These calculated values have been blurred a little, so none is exact.

With approximate HSE, the partitioning energy (bulk Ge minus bulk Si) for the Ge/Si(001) heterostructure with an interfacial Ge or Si atom replaced by N (1.69×10¹⁴ per cm²) (remark: another sort of site lies lower) is 0.55 eV.
Method: approximate HSE; property: partitioning energy (bulk Ge minus bulk Si); structure: the Ge/Si(111) heterostructure with an interfacial Ge or Si atom replaced by In (1.95×10¹⁴ per cm²); value: about -0.54 eV.
The relative solute energy in bulk Si0.5Ge0.5 (solute in bulk Si taken as zero) obtained with approximate r²SCAN for substitutional Sb on Ge or Si sites at the Si0.5Ge0.5/Si(111) interface (1.95×10¹⁴ per cm²) (remark: the alloy is an ordered stand-in) is 0.1 eV.
Modelling Al- or In-site Sn at the In0.5Al0.5As-on-InP(001) interface (1.43×10¹⁴ per cm²) with approximate r²SCAN, one finds that the site-energy difference ΔE (In0.5Al0.5As interior − InP interior) is -0.1 eV.
For substitutional Be on Ge or Si sites at the Si0.5Ge0.5/Si(111) interface (1.95×10¹⁴ per cm²) (remark: the alloy is an ordered stand-in), the relative solute energy in bulk Si0.5Ge0.5 (solute in bulk Si taken as zero) expected from approximate r²SCAN is -0.69 eV.
Based on approximate r²SCAN, the partitioning energy (bulk Si minus bulk Si0.75Ge0.25) for lead occupying germanium or silicon sites at the interface of silicon grown on (001)-oriented Si0.75Ge0.25 (1.66×10¹⁴ per cm²) (remark: the alloy is an ordered stand-in) is estimated at -0.11 eV.
Question: For substitutional In on Ge or Si sites at the Si0.75Ge0.25/Si(001) interface (1.69×10¹⁴ per cm²) (remark: the alloy is an ordered stand-in), what is the relative solute energy in bulk Si0.75Ge0.25 (solute in bulk Si taken as zero) in approximate r²SCAN? Answer: about -0.2 eV.
If approximate HSE is used for the Ge/Si(001) heterostructure with an interfacial Ge or Si atom replaced by B (1.69×10¹⁴ per cm²), the resulting partitioning energy (bulk Ge minus bulk Si) is about -0.49 eV.
Note that the approximate HSE partitioning energy (bulk Ge minus bulk Si) for the Ge/Si(110) heterostructure with an interfacial Ge or Si atom replaced by N (1.59×10¹⁴ per cm²) (remark: another sort of site lies lower) is about 0.45 eV.
We consider S in place of As at the interface of Al0.5Ga0.5As on GaAs(001) (1.56×10¹⁴ per cm²), for which the approximate r²SCAN site-energy difference ΔE (Al0.5Ga0.5As interior − GaAs interior) is about -0.13 eV.
Based on approximate HSE, the site-energy difference ΔE (In0.5Al0.5P interior − In0.5Ga0.5P interior) for the chlorine interstitial at the interface between In0.5Al0.5P and the In0.5Ga0.5P(001) substrate (1.55×10¹⁴ per cm²) is estimated at -0.1 eV.
According to approximate r²SCAN, the partitioning energy (bulk Ge minus bulk Si) for In in place of Ge or Si at the interface of Ge on Si(001) (1.69×10¹⁴ per cm²) equals -0.66 eV.
The relative solute energy in bulk Si0.5Ge0.5 (solute in bulk Si taken as zero) obtained with approximate r²SCAN for substitutional C on Ge or Si sites at the Si0.5Ge0.5/Si(111) interface (1.95×10¹⁴ per cm²) (remark: the alloy is an ordered stand-in) is -0.04 eV.
For reference, the approximate r²SCAN site-energy difference ΔE (Al0.25Ga0.75As interior − GaAs interior) for C in place of As at the interface of Al0.25Ga0.75As on GaAs(001) (1.56×10¹⁴ per cm²) is -0.20 eV.
The entry for Al substituting for Ge or Si at the interface between Si0.5Ge0.5 and the Ge(001) substrate (1.55×10¹⁴ per cm²) (remark: the alloy is an ordered stand-in) records the approximate r²SCAN relative solute energy in bulk Si0.5Ge0.5 (solute in bulk Ge taken as zero) as about 0.25 eV.
Property: site-energy difference ΔE (Al0.25Ga0.75As interior − GaAs interior); system: Al- or Ga-site In at the Al0.25Ga0.75As-on-GaAs(001) interface (1.56×10¹⁴ per cm²); approximate r²SCAN value: about -0.04 eV.
For the relative solute energy in bulk Si0.75Ge0.25 (solute in bulk Si taken as zero) of As in place of Ge or Si at the interface of Si0.75Ge0.25 on Si(110) (1.19×10¹⁴ per cm²) (remark: the alloy is an ordered stand-in), approximate HSE yields about 0.02 eV.
